Estimated by a model fitted to DFT

Cu2O [Pn-3m], In on Cu's site next to Ti on Cu's site
functional: estimated HSE06
binding energy (positive if they attract) (In_Cu(0) + Ti_Cu(+1) → In_Cu–Ti_Cu(+1)): 0.14 eV

zincblende boron nitride, defect pair of a carbon-on-boron substitution and a titanium-on-boron substitution ($\mathrm{C_{B}}$–$\mathrm{Ti_{B}}$)
functional: estimated HSE06
remark: shallow levels aren't counted
transition level above valence band (+2/+1): 2.86 eV

quartz-type germania, defect pair of a fluorine-on-oxygen substitution and a tellurium-on-oxygen substitution ($\mathrm{F_{O}}$–$\mathrm{Te_{O}}$)
functional: estimated HSE06
remark: shallow levels aren't counted
transition level above valence band (+3/+2): 0.73 eV

corundum aluminum oxide, $\mathrm{V_{Al}}$-mediated $\mathrm{W_{Al}}$ diffusion, q=-2
functional: ML-r2SCAN
migration barrier: 2.91 eV

TaC [Fm-3m], As migration by the vacancy mechanism, rock-salt, on Ta's site, paired with a vacancy of Ta
functional: ML-r2SCAN
migration barrier: 4.37 eV

cubic Y2O3 [Ia-3], Be on Y's site next to Ge on Y's site
functional: surrogate HSE06
remark: shallow levels aren't counted
transition level above valence band (-3/-4): 5.57 eV

alpha-quartz silicon dioxide [#154], defect pair of an antimony-on-silicon substitution and an interstitial lithium atom ($\mathrm{Sb_{Si}}$–$\mathrm{Li_{i}}$)
functional: ML-estimated HSE06
binding energy (positive if they attract) (Sb_Si(-1) + Li_i(+1) → Sb_Si–Li_i(0)): 1.76 eV

GaAs (gallium(III) arsenide), defect pair of an iron-on-gallium substitution and a tantalum-on-gallium substitution ($\mathrm{Fe_{Ga}}$–$\mathrm{Ta_{Ga}}$)
functional: estimated HSE06
binding energy (positive if they attract) (Fermi level at the conduction band's bottom): 0.15 eV

wurtzite ZnO [P63mc], interstitial Co next to interstitial Cr
functional: surrogate HSE06
binding energy (positive if they attract) (Co_i(+2) + Cr_i(+3) → Co_i–Cr_i(+5)): -1.79 eV

monoclinic hafnia [#14], defect pair of an yttrium-on-hafnium substitution and an interstitial beryllium atom ($\mathrm{Y_{Hf}}$–$\mathrm{Be_{i}}$)
functional: ML-HSE06
binding energy (positive if they attract) (Y_Hf(-1) + Be_i(0) → Y_Hf–Be_i(-1)): 0.16 eV

beta-silicon nitride [#176], defect pair of an aluminum-on-silicon substitution and an arsenic-on-silicon substitution ($\mathrm{Al_{Si}}$–$\mathrm{As_{Si}}$)
functional: estimated HSE06
binding energy (positive if they attract) (Al_Si(-1) + As_Si(-3) → Al_Si–As_Si(-4)): -1.4 eV

AlN (aluminum nitride), defect pair of an iron-on-aluminum substitution and a tungsten-on-aluminum substitution ($\mathrm{Fe_{Al}}$–$\mathrm{W_{Al}}$)
functional: ML-estimated HSE06
binding energy (positive if they attract) (Fe_Al(-1) + W_Al(-1) → Fe_Al–W_Al(-2)): 0.11 eV

Si (silicon), defect pair of substitutional silver and substitutional carbon ($\mathrm{Ag_{Si}}$–$\mathrm{C_{Si}}$)
functional: ML-HSE06
remark: shallow levels aren't counted
transition level above valence band (+1/0): 0.11 eV

GaN (gallium(III) nitride), defect pair of a magnesium-on-gallium substitution and a phosphorus-on-gallium substitution ($\mathrm{Mg_{Ga}}$–$\mathrm{P_{Ga}}$)
functional: ML-predicted HSE06
binding energy (positive if they attract) (Mg_Ga(-1) + P_Ga(+2) → Mg_Ga–P_Ga(+1)): 1.06 eV

cubic scandia, defect pair of an interstitial manganese atom and an interstitial nitrogen atom ($\mathrm{Mn_{i}}$–$\mathrm{N_{i}}$)
functional: ML-predicted HSE06
remark: shallow levels aren't counted
transition level above valence band (+6/+5): 0.62 eV

La2O3 [P-3m1], Ni migration by the interstitial mechanism, hexagonal, charge +1
functional: ML-predicted r2SCAN
migration barrier: 0.68 eV

rhombohedral lithium tantalate, $\mathrm{V_{O}}$-mediated $\mathrm{As_{O}}$ diffusion, q=+1
functional: ML-predicted r2SCAN
migration barrier: 2.56 eV

fluorite cerium dioxide, defect pair of a tungsten-on-cerium substitution and an interstitial nitrogen atom ($\mathrm{W_{Ce}}$–$\mathrm{N_{i}}$)
functional: ML-estimated HSE06
binding energy (positive if they attract) (W_Ce(+1) + N_i(-1) → W_Ce–N_i(0)): 1.24 eV

rhombohedral LAO, defect pair of a magnesium-on-lanthanum substitution and an yttrium-on-lanthanum substitution ($\mathrm{Mg_{La}}$–$\mathrm{Y_{La}}$)
functional: ML-estimated HSE06
binding energy (positive if they attract) (Mg_La(0) + Y_La(0) → Mg_La–Y_La(0)): 0.06 eV

beta-gallium(III) oxide [#12], defect pair of a beryllium-on-gallium substitution and a strontium-on-gallium substitution ($\mathrm{Be_{Ga}}$–$\mathrm{Sr_{Ga}}$)
functional: ML-predicted HSE06
binding energy (positive if they attract) (Be_Ga(0) + Sr_Ga(+1) → Be_Ga–Sr_Ga(+1)): 1.4 eV

2H-MoS2 [P63/mmc], Y on Mo's site next to interstitial vanadium (V, which isn't a vacancy)
functional: estimated HSE06
binding energy (positive if they attract) (Fermi level at the conduction band's bottom): 1.12 eV

monoclinic ordered Hf$_{0.5}$Zr$_{0.5}$O$_{2}$ [#7], defect pair of an antimony-on-zirconium substitution and a scandium-on-hafnium substitution ($\mathrm{Sb_{Zr}}$–$\mathrm{Sc_{Hf}}$), ordered alloy structure
functional: surrogate HSE06
binding energy (positive if they attract) (Sb_Zr(-2) + Sc_Hf(-1) → Sb_Zr–Sc_Hf(-3)): -0.15 eV

cubic boron arsenide, defect pair of a barium-on-boron substitution and a carbon-on-arsenic substitution ($\mathrm{Ba_{B}}$–$\mathrm{C_{As}}$)
functional: surrogate HSE06
binding energy (positive if they attract) (Ba_B(-1) + C_As(-1) → Ba_B–C_As(-2)): 0.57 eV

tetragonal zirconium dioxide, $\mathrm{V_{Zr}}$-mediated $\mathrm{In_{Zr}}$ diffusion, q=-5
functional: surrogate r2SCAN
migration barrier: 2.71 eV

4H-silicon carbide, defect pair of a fluorine-on-carbon substitution and a magnesium-on-silicon substitution ($\mathrm{F_{C}}$–$\mathrm{Mg_{Si}}$)
functional: surrogate HSE06
binding energy (positive if they attract) (F_C(+1) + Mg_Si(-1) → F_C–Mg_Si(0)): 3.57 eV

orthorhombic Si$_{2}$N$_{2}$O (disilicon dinitride oxide) [#36], defect pair of a silver-on-silicon substitution and a zinc-on-silicon substitution ($\mathrm{Ag_{Si}}$–$\mathrm{Zn_{Si}}$)
functional: ML-HSE06
binding energy (positive if they attract) (Ag_Si(-2) + Zn_Si(-2) → Ag_Si–Zn_Si(-4)): -1.55 eV

InP (indium(III) phosphide), defect pair of a sodium-on-indium substitution and an interstitial vanadium atom
functional: ML-estimated HSE06
remark: shallow levels aren't counted
transition level above valence band (0/-1): 1.28 eV

zincblende Si$_{0.5}$Ge$_{0.5}$, defect pair of a boron-on-silicon substitution and a copper-on-silicon substitution ($\mathrm{B_{Si}}$–$\mathrm{Cu_{Si}}$), ordered alloy structure
functional: estimated HSE06
binding energy (positive if they attract) (B_Si(-1) + Cu_Si(-2) → B_Si–Cu_Si(-3)): -0.45 eV

GaSb (gallium antimonide), tantalum diffusing interstitially, q=0
functional: ML-r2SCAN
migration barrier: 1.3 eV

bixbyite In2O3 [Ia-3], Nb on In's site next to Zn on In's site
functional: ML-estimated HSE06
binding energy (positive if they attract) (between neutral defects): 2.79 eV

diamond (carbon), defect pair of substitutional beryllium and substitutional antimony ($\mathrm{Be_{C}}$–$\mathrm{Sb_{C}}$)
functional: estimated HSE06
remark: shallow levels aren't counted
transition level above valence band (0/-1): 2.79 eV

Ge (germanium), $\mathrm{V_{Ge}}$-mediated $\mathrm{Mo_{Ge}}$ diffusion, q=-1
functional: ML-predicted r2SCAN
migration barrier: 1.23 eV